Machine-learning estimates, not calculations

At the ML-estimated HSE06 level, the Bi_C substitutional defect directly beside one Sc atom in place of a host Si atom in 4H-SiC (remark: shallow levels aren't counted) shows a ε(+1/0) above the valence band maximum of 0.89 eV. At the ML-hybrid DFT (HSE06) level, interstitial Ni next to interstitial vanadium (V, which isn't a vacancy) in monoclinic HfO2 (P21/c) (remark: shallow levels aren't counted) shows a trap level Et − Ev (2−/3−) of 5.62 eV.